According to ML-r2SCAN, a neutral Pd vacancy in ScPdTl (space group P-6m2) (Pd-rich) has a formation energy E_f of 1.44 eV. According to ML-r2SCAN, a neutral O vacancy in Ag3PO4 (space group P-43n) (O-rich) has a formation energy E_f of 3.22 eV. According to ML-r2SCAN, the neutral v_Ca defect in rhombohedral CaIrF6 (space group R-3) (Ca-rich) has a formation energy E_f of 9.86 eV. According to ML-r2SCAN, a neutral Pd vacancy in Pd3Pt2Ag (space group P4/mmm) (Pd-rich) has a formation energy E_f of 0.97 eV. At the ML-r2SCAN level, a neutral Ni vacancy in Ni8N (space group I4/mmm) (Ni-rich) shows a formation energy E_f of 0.83 eV. According to ML-r2SCAN, the neutral v_Ge defect in tetragonal Ni3Cu3Ge2 (space group P-4m2) (Ge-rich) has a formation energy E_f of 1.33 eV. According to ML-r2SCAN, a neutral As vacancy in PdCo2As2 (space group I4/mmm) (As-rich) has a formation energy E_f of 1.86 eV. According to ML-r²SCAN+rVV10, the neutral v_Se defect in rhombohedral Sr3LaAsTe2Se (space group R3m) (Se-rich) has a formation energy E_f of 5.23 eV. At the ML-r2SCAN level, a neutral Y vacancy in YTa7O19 (space group P-6c2) (Y-rich) shows a formation energy E_f of 14.45 eV. At the ML-r2SCAN level, the neutral v_Ge defect in tetragonal Zr3GeO8 (space group I-42m) (Ge-rich) shows a formation energy E_f of 9.84 eV. According to ML-r2SCAN, the neutral v_S defect in monoclinic MgSc2S4 (space group Cm) (S-rich) has a formation energy E_f of 4.15 eV. According to ML-r2SCAN, the neutral v_La defect in cubic LaYPdCu (space group F-43m) (La-rich) has a formation energy E_f of 1.74 eV. According to ML-r²SCAN+rVV10, the neutral v_Cd defect in tetragonal AgCdSbSe4 (space group I-4) (Cd-rich) has a formation energy E_f of 2.73 eV. According to ML-r2SCAN, the neutral v_O defect in orthorhombic antiperovskite Ca3SiO (space group Pnma) (O-rich) has a formation energy E_f of 7.27 eV. According to ML-r2SCAN, the neutral v_Nb defect in hexagonal CaNb6Sn6 (space group P6/mmm) (Nb-rich) has a formation energy E_f of 1.83 eV. At the ML-r2SCAN level, the neutral v_S defect in orthorhombic Ba2Y2S5 (space group Cmcm) (S-rich) shows a formation energy E_f of 4.37 eV.